Output of a DFT surrogate for real and hypothetical materials (not simulated directly)

Dy2NiGe2 (P63/mmc) / ML-DFT (r2SCAN) / solar absorptance at zero transmittance 51.2 %
Y2NiB16Mo2 (P6/mmm, no. 191) / ML-DFT (r2SCAN) / solar absorptance at zero transmittance 49.3 %
Pt2Nb5Ti (P-4m2, no. 115) / ML-DFT (r2SCAN) / solar absorptance at zero transmittance 33.1 %
Y2MgCu9 (P4/mmm, no. 123) / ML-DFT (r2SCAN) / solar absorptance at zero transmittance 30.8 %
Rh2CuN4 (Fd-3m, no. 227) / ML-DFT (r2SCAN) / solar absorptance at zero transmittance 49.7 %
SmAu2GaSn (P4/nmm) / ML-DFT (r2SCAN) / solar absorptance at zero transmittance 40.6 %
Ag2Mn3Ni (P4/mmm, no. 123) / ML-DFT (r2SCAN) / solar absorptance at zero transmittance 37.4 %
SnAlGaTa5 (Fmmm, no. 69) / ML-DFT (r2SCAN) / solar absorptance at zero transmittance 45.8 %
Ga8Ti20GeC3 (Amm2, no. 38) / ML-DFT (r2SCAN) / solar absorptance at zero transmittance 45.9 %
AlNa6AgSr2 (C2/m, no. 12) / ML-DFT (r2SCAN) / solar absorptance at zero transmittance 25.1 %
Sc6Ge2OBr2 (C2/m, no. 12) / ML-DFT (r2SCAN) / solar absorptance at zero transmittance 57.9 %
Ir4Ni8Ca (I4/mmm, no. 139) / ML-DFT (r2SCAN) / solar absorptance at zero transmittance 31.5 %
Ru4Mg3Sc (P4/mmm, no. 123) / ML-DFT (r2SCAN) / solar absorptance at zero transmittance 32.4 %
Pt11Ca (I41/amd, no. 141) / ML-DFT (r2SCAN) / solar absorptance at zero transmittance 26.2 %
Sn2Al6Mg (Immm, no. 71) / ML-DFT (r2SCAN) / solar absorptance at zero transmittance 12.7 %
RhPtDy (Pnma, no. 62) / ML-DFT (r2SCAN) / solar absorptance at zero transmittance 41.2 %